bilayer VS by ML-r2SCAN+rVV10 (remark: this method failed a lab check) → separation energy per unit area 0.40 J m⁻²
LuCl3 bilayer by ML-r2SCAN+rVV10 (remark: this method failed a lab check) → separation energy per unit area 0.17 J m⁻²
TaCoTe4 bilayer by ML-r2SCAN+rVV10 (remark: this method failed a lab check) → separation energy per unit area 0.36 J m⁻²
WCo2Se4 bilayer by ML-r2SCAN+rVV10 (remark: this method failed a lab check) → separation energy per unit area 0.34 J m⁻²
Cr3Se4 bilayer by ML-r2SCAN+rVV10 (remark: this method failed a lab check) → separation energy per unit area 0.37 J m⁻²
Hf5P2Se4 bilayer by ML-r2SCAN+rVV10 (remark: this method failed a lab check) → separation energy per unit area 0.39 J m⁻²
Ti2VSe2 bilayer by ML-r2SCAN+rVV10 (remark: this method failed a lab check) → separation energy per unit area 0.43 J m⁻²
CoO(OH) bilayer by ML-r2SCAN+rVV10 (remark: this method failed a lab check) → separation energy per unit area 0.88 J m⁻²
bilayer LiInI4 by ML-r2SCAN+rVV10 (remark: this method failed a lab check) → separation energy per unit area 0.18 J m⁻²
HfMn2Te2 bilayer by ML-r2SCAN+rVV10 (remark: this method failed a lab check) → separation energy per unit area 0.34 J m⁻²
ZnAs2O4 bilayer by ML-r2SCAN+rVV10 (remark: this method failed a lab check) → separation energy per unit area 0.35 J m⁻²
NaInI4O12 bilayer by ML-r2SCAN+rVV10 (remark: this method failed a lab check) → separation energy per unit area 0.76 J m⁻²
bilayer Eu(OH)2 by ML-r2SCAN+rVV10 (remark: this method failed a lab check) → separation energy per unit area 0.53 J m⁻²
MgTl2Te4 bilayer by ML-r2SCAN+rVV10 (remark: this method failed a lab check) → separation energy per unit area 0.29 J m⁻²
GeI2 bilayer by ML-r2SCAN+rVV10 (remark: this method failed a lab check) → separation energy per unit area 0.20 J m⁻²
HfTe2 bilayer by ML-r2SCAN+rVV10 (remark: this method failed a lab check) → separation energy per unit area 0.31 J m⁻²